Surrogate-model predictions

compound  symmetry  case  theory  remark  result
m-HfO2  -  nearest-neighbour pair of substitutional Te on the O site and Sc at a site normally held by Hf  ML-predicted HSE06  shallow levels aren't counted  E_C − ε(+3/+1) 4.08 eV
InGaZnO4  P2/m  substitutional tin on the indium sublattice next to interstitial chromium, an ordered alloy  ML-HSE06  shallow levels aren't counted  E_C − ε(+3/+2) 1.37 eV
bixbyite Y2O3  -  Zn_Y-V_O complex  estimated HSE06  shallow levels aren't counted  transition level below conduction band (+2/+1) 5.02 eV
zinc-blende BAs  -  interstitial Fe next to interstitial O  estimated HSE06  shallow levels aren't counted  depth of the +1/0 level below the CBM 0.86 eV